A fitted model's guesses for materials that may not exist.

Calculations on Al₃ZnSr₂ in Cm with ML-r²SCAN yield a bulk over shear modulus of 1.31.

With ML-r²SCAN, we obtain for RuCaRb₂O₆ in Fm-3m a bulk over shear modulus of 1.83.

With ML-r2SCAN+rVV10, we obtain for NbSc₂B₄ in Imm2 a bulk over shear modulus of 1.089.

Calculations on IrLi₃Ge₄ in Pm with ML-r²SCAN yield a bulk over shear modulus of 1.82.

With ML-r²SCAN, we obtain for KRbClF in P21/m a bulk over shear modulus of 2.19.

With ML-r2SCAN+U, we obtain for TeMoO₄ in I4₁md a bulk over shear modulus of 2.19.

With ML-r²SCAN, we obtain for Ru₂MgHf₂ in Immm a bulk over shear modulus of 3.41.

Calculations on AlLu₃O₆ in P2₁/m with ML-r2SCAN+rVV10 yield a bulk over shear modulus of 2.14.

With ML-r²SCAN, we obtain for V₃Ti₆SrBa₇O₂₆ in C2 a bulk over shear modulus of 1.60.

With ML-r²SCAN, we obtain for AlAg₃Y in I4mm a bulk over shear modulus of 4.65.

Calculations on CdBaTe in P-6m2 with ML-r2SCAN+rVV10 yield a bulk over shear modulus of 1.97.

Calculations on Ti3Zn2SiSe6O2 in P2/c with ML-r2SCAN+U yield a bulk over shear modulus of 2.17.

Calculations on InRuCa₂ in R-3m with ML-r²SCAN yield a bulk over shear modulus of 2.56.

With ML-r2SCAN+U, we obtain for Be₅Cu₂SiO₈ in P2/m a bulk over shear modulus of 1.77.

Calculations on Pt₃Li₇Ba₉O₂₄ in Pm with ML-r²SCAN yield a bulk over shear modulus of 2.04.

Calculations on CoZrSc₂ in P4/mmm with ML-r²SCAN yield a bulk over shear modulus of 1.77.